# Machine-learning estimates for possibly hypothetical materials

ML-r²SCAN+rVV10 with HSE06 band edges run on β-W(111) deposited on orthorhombic Bi2SiO5(100) (remark: this method failed a lab check) finished: Schottky barrier to the conduction band = 1.16 eV
ML-r²SCAN+rVV10 with HSE06 band edges run on cubic YZn(110) deposited on orthorhombic K2PtS2(001) (remark: this method failed a lab check) finished: Schottky barrier to the conduction band = 0.67 eV
ML-r²SCAN+rVV10 with HSE06 band edges run on P4/mmm SrNb4O6(001) on R-3m RbSmSe2(10-14) (remark: this method failed a lab check; 4f levels left out) finished: Schottky barrier to the conduction band = 0.75 eV
ML-r²SCAN+rVV10 with HSE06 band edges run on orthorhombic LaRh(001) deposited on hexagonal LaSeF(0001) (remark: this method failed a lab check) finished: Schottky barrier to the conduction band = -0.03 eV
ML-r²SCAN+rVV10 with HSE06 band edges run on cubic TiRu(100) deposited on cubic ErNiSb(110) (remark: this method failed a lab check; 4f levels left out) finished: Schottky barrier to the conduction band = 0.30 eV
ML-r²SCAN+rVV10 with HSE06 band edges run on orthorhombic Ti3B4(001) deposited on orthorhombic Sr2Si(001) (remark: this method failed a lab check) finished: Schottky barrier to the conduction band = 0.22 eV
ML-r²SCAN+rVV10 with HSE06 band edges run on trigonal SiTe2(0001) deposited on monoclinic Al2O3(100) (remark: this method failed a lab check) finished: Schottky barrier to the conduction band = 3.66 eV
ML-r²SCAN+rVV10 with HSE06 band edges run on α-Al(110) deposited on perovskite KMgH3(110) (remark: this method failed a lab check) finished: Schottky barrier to the conduction band = 0.76 eV
ML-r²SCAN+rVV10 with HSE06 band edges run on bcc Na(110) deposited on tetragonal AgYTe2(101) (remark: this method failed a lab check) finished: Schottky barrier to the conduction band = 0.16 eV
ML-r²SCAN+rVV10 with HSE06 band edges run on cubic ZrRu(111) deposited on rhombohedral CdBr2(0001) (remark: this method failed a lab check) finished: Schottky barrier to the conduction band = 0.17 eV
ML-r²SCAN+rVV10 with HSE06 band edges run on Fm-3m TaN(100) on I-42m Cu2CdSnTe4(001) (remark: this method failed a lab check) finished: Schottky barrier to the conduction band = 0.14 eV
ML-r²SCAN+rVV10 with HSE06 band edges run on tetragonal Mo3B2(201) deposited on tetragonal TmOI(001) (remark: this method failed a lab check; 4f levels left out) finished: Schottky barrier to the conduction band = 1.07 eV